Neural-network predictions for possibly hypothetical materials (not calculations):

[ML-r²SCAN+rVV10 with HSE06 band edges] cubic HfO2(111)/MoSe2(0001) interface: valence-band edge of the film above that of the substrate = -2.38 eV
[ML-r2SCAN meta-GGA] Fe2CoZnN in P4/mmm: plasma frequency = 3.12 eV
[ML-r²SCAN+rVV10] amorphous Si67Ca12La11P10 oxide (remark: a learned potential made the glass): Young's modulus E = 63 GPa
[ML-r2SCAN meta-GGA] Sn-Mn-Ga compound SnMnGa2 in P4/mmm, (111) slab: surface formation energy = 0.50 J/m^2
[ML-r²SCAN+rVV10] LiGaO2(010)/Sc(0001) interface (remark: this method failed a lab check): work of separation = 3.22 J/m^2
[ML-HSE06 hybrid DFT] Ba-Zn-Ga compound BaZnGa6 in P4/mmm: predicted band gap = 0.00 eV
[ML-r2SCAN meta-GGA] Sr3Ti2O7 in Cmc21: direction-averaged phonon thermal conductivity of the isotopically pure crystal at 300 K from the Boltzmann transport equation with r2SCAN = 2.92 W/(m K)
[ML-r2SCAN meta-GGA] Nd2O13Te2W2 in P-1 (remark: 4f levels left out): predicted band gap = 3.72 eV
[ML-r²SCAN with HSE06 band edges] hafnium titanium oxide HfTiO4 in P2/c, point defect Ti_i, under the most favorable growth conditions for the defect (remark: further charges may be stable): formation energy with the Fermi level at midgap = -1.18 eV
[ML-r2SCAN meta-GGA] B12Cs3H12I in R-3m: predicted band gap = 5.10 eV
[ML-r2SCAN meta-GGA] Fe-Pd-Pt compound Fe3Pd2Pt in Cmmm: plasma frequency = 6.08 eV
[ML-r²SCAN+U+rVV10] sodium oxide Na2O2 in P-1: shear modulus of elasticity = 28.0 GPa
[ML-r²SCAN+rVV10] SnO2-Al2O3-GeO2-In2O3 glass (19.9 mol% Al2O3, 12.4 mol% GeO2 and 4.3 mol% In2O3, balance SnO2) (remark: a learned potential made the glass): Young's modulus E = 135 GPa
[ML-r2SCAN meta-GGA] (001)-oriented Eu2O3 surface in I41/amd: ionisation energy = 4.65 eV
[ML-HSE06 with spin–orbit coupling] junction between CdSe1−xTex (x = 0.0625) and AlSb on GaSb(001) (remark: this method failed a lab check): valence-band edge of the first layer above that of the second layer = -1.06 eV
[ML-r²SCAN+rVV10 with HSE06 band edges] strontium cadmium arsenide SrCd2As2 in P-3m1, point defect La_Sr, under the most favorable growth conditions for the defect (remark: further charges may be stable): formation energy with the Fermi level at midgap = 0.00 eV